Estimates, from a fitted model

# ML-estimated Debye temperature [K]; ML-estimated thermal conductivity [W m⁻¹ K⁻¹]; ML-estimated formation energy [eV/atom]; ML-estimated melting temperature [kelvin]; ML-estimated linear thermal expansion coefficient [10⁻⁶/K]
CeAl13: 438 34.1 -0.17 1100 16
Nd4.78BMg0.22: 178 3.17 -0.17 1100 12
Ge1.928Sb1.72P0.1Te4.64Pb0.613: 179 0.61 -0.19 770 17
Pnma SmRh0.59Ir0.41Ge: 282 6.9 -0.96 1800 11
ZrSn3Sb5: 222 10.4 -0.31 970 15
Cs3AlTl2Co3F14: 242 0.96 -2.71 980 21
BW3: 426 30.0 -0.18 2900 5.7
La0.96Sm0.04Fe4P12: 670 9.1 -0.59 1600 9
CuTe2Co: 229 11.0 -0.21 1100 14
Ca5Al2: 314 3.51 -0.21 1000 21
strontium nitride: 292 2.41 -0.70 1500 16
NaAl4: 369 43.0 -0.05 860 23
Tm3Mn3Ge2Si: 321 2.31 -0.67 1700 13
BaGe2Ru2: 256 6.5 -0.51 1600 11
RhC2: 535 32.4 0.32 1600 5.8
LaCo4P12: 615 9.0 -0.60 1600 9
ZrZn5 (#191): 364 24.0 -0.29 1300 15
PrCo4Sb12: 297 3.44 -0.27 1200 12
Na10Al6Sb3 (#136): 281 1.67 -0.30 880 29
Fe0.58Re0.42: 415 16.6 0.01 1900 8
Sr8Ga16.85Si29.15: 362 10.3 -0.24 1000 11
Ni2As: 298 13.7 -0.29 1300 15
Nb7S6B8: 557 28.7 -1.00 2200 8
Cd2.4Zn0.6Sb2: 163 1.16 -0.08 740 16
NbO2.92F0.08 (#221): 460 3.96 -2.68 1700 3.8
Mo0.5W0.5O3: 367 4.70 -2.06 1400 10
La2ErTeO6 (#14): 348 1.36 -3.15 2000 11
Zr0.05Hf0.95: 240 22.6 -0.07 2300 6.1
W0.8Br0.2B2 (#194): 568 32.3 -0.36 2500 5.8
Zr0.38Cr2.62: 481 22.6 0.04 1900 9
Zn2SbH3O6: 414 2.61 -1.49 1100 12
Si1.94Ge0.06Ni: 455 41.4 -0.30 1300 12